orthorhombic CrNOV [Pmm2], (111) face / ML-r²SCAN / surface energy: 1.8 J m⁻²
rhombohedral AlBa₃LaS₆ [R3̄c], (011̄2) face / ML-r2SCAN+rVV10 / surface energy: 0.8 J m⁻²
Hf2ZrTi2Os5Co5Al5 [P4mm], (110) surface / ML-r²SCAN / surface energy: 2.6 J m⁻²
tetragonal F₂₃InMg₇Na₈O [P4mm], (001) face / ML-r2SCAN+rVV10 / surface energy: 0.7 J m⁻²
rhombohedral AsFe₄Mn₂Si [R3̄m], (0001) face / ML-r²SCAN / surface energy: 1.7 J m⁻²
cubic LiOPu₃ [Pm3̄m], (110) face / ML-r2SCAN+rVV10 / surface energy: 1.2 J m⁻²
monoclinic O₈SiZr₃ [C2], (013) face / ML-r²SCAN / surface energy: 1.4 J m⁻²
monoclinic ordered InAs₀.₅P₀.₅ [C2], (310) face / ML-r²SCAN / surface energy: 0.7 J m⁻²
hexagonal Fe₅Y [P6/mmm], (101̄3) face / ML-r²SCAN / surface energy: 2.1 J m⁻²
rhombohedral Mn₁₂Sn₅ [R32], (011̄5) face / ML-r²SCAN / surface energy: 1.0 J m⁻²
rhombohedral LiO₆PtSr₃ [R3̄c], (123̄2) face / ML-r²SCAN / surface energy: 1.1 J m⁻²
triclinic Au₂Ba₃CaPbSn₃ [P1], (010) face / ML-r²SCAN / surface energy: 0.5 J m⁻²